hexagonal Y3Zr3CuTe2 (P-62m, #189); ML-DFT (r2SCAN); predicted electronic band gap: 0.0 eV
amorphous Si65Mg31Ta4 oxide; ML-hybrid DFT (HSE06) (remark: a learned potential made the glass); predicted band gap Eg including band-tail states: 5.5 eV